Approximate values: calculated results with some random noise added.

We consider Si in place of Al or Ga at the interface of AlAs on GaAs(001) (1.56×10¹⁴ per cm²), for which the approximate DFT-HSE06 solute energy within AlAs referenced to that within GaAs is about -0.06 eV.
For Tl in place of Ge or Si at the interface of Si on Si0.75Ge0.25(001) (1.66×10¹⁴ per cm²) (remark: the alloy is an ordered stand-in), the partition energy ΔE (in Si − in Si0.75Ge0.25) at the approximate DFT-HSE06 level of theory is 0.2 eV.
If approximate DFT-r2SCAN is used for H as an interstitial at the interface of InAs on GaSb(001) (1.33×10¹⁴ per cm²), the resulting solute energy within InAs referenced to that within GaSb is about 0.0 eV.
Using approximate DFT-r2SCAN, we find that the solute energy within In0.5Ga0.5P referenced to that within GaAs for interstitial H at the In0.5Ga0.5P/GaAs(001) interface (areal density 1.56 × 10¹⁴ cm⁻²) is about -0.3 eV.
Our approximate DFT-r2SCAN estimate of the ΔE for impurity transfer (bulk Si → bulk Si0.75Ge0.25) for Bi in place of Ge or Si at the interface of Si0.75Ge0.25 on Si(110) (1.19×10¹⁴ per cm²) (remark: the alloy is an ordered stand-in) is -0.15 eV.
The approximate DFT-r2SCAN value of the solute energy within In0.25Ga0.75As referenced to that within GaAs for Sn in place of Ga or In at the interface of In0.25Ga0.75As on GaAs(001) (1.56×10¹⁴ per cm²) is -0.1 eV.
The short answer is that the approximate DFT-r2SCAN solute energy within In0.5Al0.5P referenced to that within In0.5Ga0.5P for As incorporated on the P sublattice at the In0.5Al0.5P-on-In0.5Ga0.5P(001) interface (areal density 1.55 × 10¹⁴ cm⁻²) is 0.05 eV.
The approximate DFT-HSE06 data give the solute energy within In0.25Ga0.75As referenced to that within GaAs for interstitial F at the In0.25Ga0.75As/GaAs(001) interface (areal density 1.56 × 10¹⁴ cm⁻²) as about -0.2 eV.
The approximate DFT-HSE06 number for the ΔE for impurity transfer (bulk Si → bulk Si0.75Ge0.25) of H in an interfacial interstitial site of the Si0.75Ge0.25/Si(110) heterostructure (areal density 1.19 × 10¹⁴ cm⁻²) (remark: the alloy is an ordered stand-in) is 0.0 eV.
With approximate DFT-HSE06, the ΔE for impurity transfer (bulk Si → bulk Si0.5Ge0.5) for an interfacial Sn_Ge or Sn_Si defect in the Si0.5Ge0.5/Si(110) heterostructure (areal density 1.19 × 10¹⁴ cm⁻²) (remark: the alloy is an ordered stand-in) is about 0.01 eV.
At the approximate DFT-r2SCAN level, the partition energy ΔE (in Ge − in Si0.25Ge0.75) for Cl as an interstitial at the interface of Ge on Si0.25Ge0.75(001) (1.59×10¹⁴ per cm²) (remark: another sort of site lies lower; the alloy is an ordered stand-in) is 0.2 eV.
The entry for interstitial Cl at the Al0.25Ga0.75N/GaN(0001) interface (areal density 2.85 × 10¹⁴ cm⁻²) (remark: a nearly equal site gives another shift) records the approximate DFT-HSE06 solute energy within Al0.25Ga0.75N referenced to that within GaN as 0.1 eV.
